KTbSiS4 [Imma], at 300 K / ML-r²SCAN+rVV10 / lattice thermal conductivity at a grain size of 100 nm 1.00 W/mK
ordered In0.4Ga0.6N [Cmcm, no. 63], at 300 K / ML-DFT-r2SCAN / lattice thermal conductivity at a grain size of 100 nm 11.6 W/mK
Ce3MgAlS7 [P63, no. 173], at 300 K / ML-DFT-r2SCAN / lattice thermal conductivity at a grain size of 100 nm 1.32 W/mK
Rb2Sr4Te4Se [P4mm, no. 99], at 300 K / ML-r²SCAN+rVV10 / lattice thermal conductivity at a grain size of 100 nm 1.61 W/mK
CsPr(TeO3)2 [P-3m1], at 300 K / ML-r²SCAN+rVV10 / lattice thermal conductivity at a grain size of 100 nm 1.00 W/mK
CoTeO2 [P21/m], at 300 K / ML-r²SCAN+rVV10 / lattice thermal conductivity at a grain size of 100 nm 3.33 W/mK
Ca3MnO4 [P2/c, no. 13], at 300 K / ML-r²SCAN+U / lattice thermal conductivity at a grain size of 100 nm 3.50 W/mK
Sr2Zn2Ge10SbAs8 [P1, no. 1], at 300 K / ML-DFT-r2SCAN / lattice thermal conductivity at a grain size of 100 nm 1.10 W/mK
CdIn3AsSe4 [R3m, no. 160], at 300 K / ML-r²SCAN+rVV10 / lattice thermal conductivity at a grain size of 100 nm 2.53 W/mK
MnCr2S4 [Ama2], at 300 K / ML-DFT-r2SCAN / lattice thermal conductivity at a grain size of 100 nm 3.83 W/mK
BeAu2SiTe4 [I-4], at 300 K / ML-DFT-r2SCAN / lattice thermal conductivity at a grain size of 100 nm 0.50 W/mK
Sr2YTcO6 [P21/c, no. 14], at 300 K / ML-DFT-r2SCAN / lattice thermal conductivity at a grain size of 100 nm 2.48 W/mK
GaAlSnO6 [P42nm, no. 102], at 300 K / ML-r²SCAN+U / lattice thermal conductivity at a grain size of 100 nm 8.1 W/mK
GeRuSe [Pmn21, no. 31], at 300 K / ML-DFT-r2SCAN / lattice thermal conductivity at a grain size of 100 nm 10.4 W/mK
MgFe4O7 [C2/c], at 300 K / ML-DFT-r2SCAN / lattice thermal conductivity at a grain size of 100 nm 4.9 W/mK
Ca3SiO [Pnma, no. 62], at 300 K / ML-DFT-r2SCAN / lattice thermal conductivity at a grain size of 100 nm 2.91 W/mK